Estimates, from a fitted model

Table. ML-estimated band gap energy [eV].
CdGa4Se7, 2.5
Ba2As1.52Sb0.48S5, 2.0
La0.25Pr0.75N0.94, 1.2
Zn0.4Ni0.6O, 3.6
AgAl0.22Ga0.78O2, 2.6
Na3ZrWBrN4, 2.9
K2PtI6O18, 2.4
Sn0.7Cu0.3H2O2, 2.8
CdBiSe3, 0.9
HfS1.8Te0.2, 1.1
NiAg1.94Li0.06O2, 1.1
Tl0.036Yb0.144HfSe2, 0.76
CH5N2InBr3, 3.0
Nd0.98Sc0.6Al0.4O3 (Pnma), 5.6
FeBi3.68Sb0.32Se7, 0.42
NaF2, 3.4